Machine-learning estimates, not calculations

compound; symmetry; case; method; remark; result
o-hafnium(IV) oxide; Pca21; (Y_Hf–B_Hf) defect complex; ML-predicted DFT-HSE06; shallow levels aren't counted; transition level above valence band (-2/-3) 5.62 eV
rutile tin(IV) oxide; P42/mnm; (Mo_Sn–Ca_Sn) defect complex; ML-estimated DFT-HSE06; shallow levels aren't counted; transition level above valence band (+1/0) 0.5 eV
wurtzite GaN; P63mc; Ba on Ga's site next to C on Ga's site; ML-estimated DFT-HSE06; shallow levels aren't counted; transition level above valence band (+2/+1) 0.38 eV
zinc-blende ZnS; -; (K_i–Si_S) defect complex; ML-DFT-HSE06; shallow levels aren't counted; transition level above valence band (+1/0) 1.17 eV